# Output of a DFT surrogate (not calculations)

a Pd(111) coating on NaTaO3(001) was studied in ML-r2SCAN+rVV10 with HSE06 band edges, where its Schottky barrier to the conduction band equals 0.81 eV. a CuAu(101) coating on Sr-terminated SrSnO3(010) was studied in ML-r2SCAN+rVV10 with HSE06 band edges, where its Schottky barrier to the conduction band equals 0.96 eV.